Rough figures, taken from calculations and perturbed at random

| Crystal | Space group | System | Functional | Remark | Result |
|---|---|---|---|---|---|
| beta-Si3N4 | P63/m | phosphorus substituting for silicon paired with a V_N vacancy | approximate HSE06 | P_Si–v_N can rearrange into a lower defect | binding energy of the +2 complex 0.23 eV |
| wurtzite GaN | - | complex of substitutional Sn on the Ga sublattice and Sn replacing a Ga atom | approximate HSE06 | - | binding energy (positive if they attract) (Fermi level at the valence band's top) -0.76 eV |
| α-Al2O3 | - | F on O's site next to Zr on Al's site | approximate HSE06 | - | association energy for F_O(-1) + Zr_Al(-1) → F_O–Zr_Al(-2) 2.24 eV |
| diamond | - | B at a site normally held by C immediately neighbouring the C monovacancy | approximate HSE06 | - | binding energy (positive if they attract) (between neutral defects) 3.32 eV |
| β-Ga2O3 | - | Al on Ga's site next to Ca on Ga's site | approximate HSE06 | - | binding energy with the Fermi level at mid-gap -0.19 eV |
| monoclinic HfO2 | - | nearest-neighbour configuration of the S_O substitutional defect and the Sc_Hf substitutional defect | approximate HSE06 | a level of S_O–Sc_Hf may be missing | binding energy of the neutral pair 2.05 eV |
| zinc-blende GaAs | - | O occupying one As site as a nearest neighbour of one Si atom in place of a host As atom | approximate HSE06 | the host may rearrange around O_As–Si_As(-2); the host may rearrange around O_As(-1) | association energy for O_As(-1) + Si_As(-1) → O_As–Si_As(-2) 0.21 eV |
| 4H-SiC | - | nearest-neighbor pair of interstitial oxygen and a Ge_Si substitution | approximate HSE06 | - | pair binding energy at total charge 0 -0.1 eV |
| zinc-blende SiGe | - | As_Si-B_Si complex, an ordered alloy | approximate HSE06 | As_Si–B_Si(0) can rearrange into a lower defect; B_Si(-1) can rearrange into a lower defect | binding energy for E_F pinned at the conduction band's bottom -0.11 eV |
| hafnon, HfSiO4 | - | P_Si-V_Hf complex | approximate HSE06 | P_Si–v_Hf can rearrange into a lower defect | binding energy for all-neutral constituents 5.74 eV |
| Hf0.5Zr0.5O2 in hafnia's polar orthorhombic form, with Hf and Zr in alternate (001) planes | - | nearest-neighbor pair of substitutional nitrogen on the oxygen sublattice and lanthanum substituting for zirconium | approximate HSE06 | - | neutral binding energy 2.31 eV |
| monoclinic ZrO2 | - | extra, interstitial H atom beside a Nb_Zr substitution | approximate HSE06 | - | binding energy for Nb_Zr(+1) + H_i(+1) → Nb_Zr–H_i(+2) -0.2 eV |
| diamond cubic Si | Fd-3m | first-neighbour pair formed by the Sb-on-Si substitution and Sb at a site normally held by Si | approximate HSE06 | - | binding energy (positive if they attract) (Sb_Si(+1) + Sb_Si(+1) + 2 e⁻ → Sb_Si–Sb_Si(0)) 0.1 eV |
| alpha-Ge | - | first-neighbour pair formed by the C_Ge substitutional defect and N at a site normally held by Ge | approximate HSE06 | - | complex binding energy, C_Ge(0) + N_Ge(-1) + e⁻ → C_Ge–N_Ge(-2) 0.52 eV |
| h-BN | P63/mmc | single H interstitial in the first coordination shell of B occupying one N site | approximate HSE06 | - | binding energy in the neutral charge state 3.04 eV |
| α-quartz SiO2 | - | Ge_Si substitution next to S replacing an O atom | approximate HSE06 | - | stabilization energy of the pair in Ge_Si(0) + S_O(+1) → Ge_Si–S_O(+1) 0.31 eV |
| rock-salt MgO | - | N substituting for O and the N-on-O substitution side by side | approximate HSE06 | - | binding energy of the neutral pair 0.14 eV |
| cubic Y2O3 | Ia-3 | O vacancy next to Ca at a site normally held by Y | approximate HSE06 | - | energy gain upon Ca_Y(-1) + v_O(+1) → Ca_Y–v_O(0) 0.89 eV |
| 2H-AlN | - | one Mg atom in place of a host Al atom next to substitutional Ca on the Al site | approximate HSE06 | - | binding energy for all-neutral constituents 0.2 eV |